These calculated values have been blurred a little, so none is exact

| formula | symmetry | case | method | remark | result |
|---|---|---|---|---|---|
| alpha-quartz SiO2 | P3221 | B on Si's site next to interstitial F | approximate HSE06 | B_Si–F_i(0) can rearrange into a lower defect; B_Si–F_i can rearrange into a lower defect; F_i can rearrange into a lower defect | binding energy (positive if they attract) (B_Si(0) + F_i(0) → B_Si–F_i(0)) 2.38 eV |
| diamond-cubic Ge | Fd-3m | S on Ge's site next to interstitial F | approximate HSE06 | - | binding energy (positive if they attract) (Fermi level at the conduction band's bottom) 0.4 eV |